Estimates for ideal, clean interfaces

We ran estimated r2SCAN+rVV10 on the NdTe (100) [Fm-3m]/Ti₈C₅ (01-12) [R-3m] interface and found that its interfacial work of separation is 1.6 J/m². When the FePt (101) [P4/mmm]/MoP (10-10) [P-6m2] interface is calculated with estimated r2SCAN+rVV10, the interfacial work of separation is 3.4 J/m². When the ThN (100) [Fm-3m]/Nb₂₁S₈ (110) [I4/m] interface is calculated with estimated r2SCAN+rVV10, the interfacial work of separation is 2.5 J/m². When the Ta₂C (01-11) [P-3m1]/TmIn₃ (110) [Pm-3m] interface is calculated with estimated r2SCAN+rVV10, the interfacial work of separation is 2.4 J/m².